AgBiGe₂Se₄ (Cm) | ML-r2SCAN shifted to the HSE06 gap | zero-frequency electronic birefringence Δn(0) 0.5
Sc₃InS₆ (R3), Mg_Sc center | ML-HSE (remark: further charges may be stable) | (-/0) CTL below the CBM 2.2 eV